# Approximate values from a learned model for real and hypothetical materials (not first-principles results)

| Compound | Space group | System | Functional | Remark | Result |
|---|---|---|---|---|---|
| Nb5Mo4Pd | P4/mmm | (105) surface | ML-r²SCAN | - | work function Φ 4.5 eV |
| amorphous Ti0.53Ba0.25Nb0.22O1.86 | - | - | ML-r²SCAN | a learned potential made the glass | DC dielectric constant 22 |
| lithium magnesium yttrium telluride LiMg2YTe4 | I-42m | - | ML-r²SCAN+rVV10 | - | formation energy -1.2 eV/atom |
| Sr2RaSeS2 | P-1 | - | ML-r²SCAN+rVV10 | - | hole effective mass mp* 1.0 m_0 |
| MgPt9In2 | P4/mmm | neutral Pt vacancy, Pt-rich | ML-r²SCAN | - | E_form 1.0 eV |
| Ag3In4Cd6B3S18 | Cm | - | ML-r²SCAN | - | ε(0) 10 |
| yttrium hafnium telluride Y6HfTe5 | C2/m | - | ML-HSE | - | estimated band gap 0.0 eV |
| Ti7C6N | R-3 | - | ML-r²SCAN | - | estimated band gap 0.0 eV |
| P4/nmm LaOCl(001) on Cmcm Sr2Ta2O7(010) | - | - | ML-r²SCAN+rVV10 | this method failed a lab check | work of separation (WoS) 0.5 J m-2 |
| Zn3Sb–amorphous ZrO2 interface | - | - | ML-r²SCAN | a learned potential made the glass; this method failed a lab check | gate electrode EWF 4.0 eV |
| CaLa2Ni3Pt6 intermetallic | R-3m | - | ML-r²SCAN | - | estimated band gap 0.0 eV |
| interface of NaSbO3 with AgNb0.5Ta0.5O3 on a (001) BaSnO3 substrate | - | - | an ML model of a dielectric-dependent hybrid with spin–orbit coupling | this method failed a lab check | valence band step from AgTa0.5Nb0.5O3 to NaSbO3 -0.9 eV |